Approximate values from a learned model for known or invented materials (not simulated directly)

Calculations on amorphous germanium-selenium (54 at.% Ge and 46 at.% Se) with ML-DFT-r2SCAN (remark: a learned potential made the glass) yield a static dielectric constant of 21.

Calculations on monoclinic Ca₂SeO₅ (P2₁/c) with ML-DFT-r2SCAN yield an effective hole mass of 8 mₑ.